Surrogate-model predictions

I4/mcm TiSb2(101) on Fm-3m Cu(100) was studied in surrogate r2SCAN+rVV10, where its work of separation equals 2.23 J/m^2. the Na(100) (Im-3m)/CaZn2As2(0001) (P-3m1) interface was studied in surrogate r2SCAN+rVV10 (remark: this method failed a lab check: work of separation), where its work of separation equals 0.7 J/m^2. Within surrogate r2SCAN+rVV10, the SrTiO3(100) (Pm-3m)/Ba2PbO4(110) (I4/mmm) interface is found to have a work of separation of 1.42 J/m^2. Within surrogate r2SCAN+rVV10, the InTaO4(−111) (wolframite type)/CuAu(101) interface (remark: this method failed a lab check: a work of adhesion's change between two substrates) is found to have a work of separation of 0.96 J/m^2. Within surrogate r2SCAN+rVV10, P63/mmc Ti3SiC2(10-12) on Fm-3m Co(110) is found to have a work of separation of 3.65 J/m^2. the NaTaO3(010) (orthorhombic perovskite type)/Ag(111) interface was studied in surrogate r2SCAN+rVV10 (remark: this method failed a lab check: a work of adhesion's change between two substrates), where its work of separation equals 0.52 J/m^2. P6222 NbSi2(0001) on C2/m HgCdO2(100) was studied in surrogate r2SCAN+rVV10 (remark: this method failed a lab check: work of separation), where its work of separation equals 2.06 J/m^2. Within surrogate r2SCAN+rVV10, CoAl(110) on C-ended WC(0001) (tungsten carbide structure) (remark: this method has passed no lab check, and failed one on pairs that react) is found to have a work of separation of 5.59 J/m^2. Fm-3m TaC(100) on P-6m2 LiPd(10-10) was studied in surrogate r2SCAN+rVV10, where its work of separation equals 2.44 J/m^2. the Ti3SiC2(0001) (P63/mmc)/Mg(0001) (P63/mmc) interface was studied in surrogate r2SCAN+rVV10, where its work of separation equals 2.9 J/m^2. Within surrogate r2SCAN+rVV10, P6/mmm YCu5(11-21) on Pm-3m AuZn(110) is found to have a work of separation of 2.87 J/m^2. the V3B4(112) (Immm)/Ag2BaSnSe4(010) (I222) interface was studied in surrogate r2SCAN+rVV10 (remark: this method failed a lab check: work of separation), where its work of separation equals 1.63 J/m^2. Within surrogate r2SCAN+rVV10, Fm-3m Pt(111) on I-42d AgGaS2(103) (remark: this method failed a lab check: work of separation) is found to have a work of separation of 2.3 J/m^2. the MnGa(001) (P4/mmm)/PtGe(001) (Pnma) interface was studied in surrogate r2SCAN+rVV10, where its work of separation equals 2.94 J/m^2. Imm2 Cu2GeTe3(101) on P63/mmc Sr(0001) was studied in surrogate r2SCAN+rVV10, where its work of separation equals 1.61 J/m^2. Within surrogate r2SCAN+rVV10, Fm-3m TbTe(100) on Cmcm TaB(010) is found to have a work of separation of 2.34 J/m^2. Within surrogate r2SCAN+rVV10, the TbHg(111) (Pm-3m)/Ge(111) (Fd-3m) interface (remark: this method failed a lab check: work of separation) is found to have a work of separation of 2.3 J/m^2. Within surrogate r2SCAN+rVV10, the TaO2(100) (P42/mnm)/YSi(111) (Cmcm) interface is found to have a work of separation of 1.72 J/m^2. the ScPdSb(110) (F-43m)/Na3PaF8(110) (I4/mmm) interface was studied in surrogate r2SCAN+rVV10, where its work of separation equals 0.97 J/m^2. Within surrogate r2SCAN+rVV10, the Cr(110) (Im-3m)/RbCl(110) (Fm-3m) interface (remark: this method failed a lab check: work of separation) is found to have a work of separation of 0.57 J/m^2. Pm-3m HfRu(111) on Pm-3m TiRe(100) was studied in surrogate r2SCAN+rVV10, where its work of separation equals 5.22 J/m^2. the PtS(101) (P42/mmc)/Li2CeP2(0001) (P-3m1) interface was studied in surrogate r2SCAN+rVV10, where its work of separation equals 1 J/m^2. C2/m Pt3Si(10-1) on P21/c La2Si2O7(011) was studied in surrogate r2SCAN+rVV10 (remark: this method failed a lab check: work of separation), where its work of separation equals 0.96 J/m^2. Within surrogate r2SCAN+rVV10, F-43m AlSb(110) on Fm-3m Mg2Si(110) is found to have a work of separation of 1.61 J/m^2.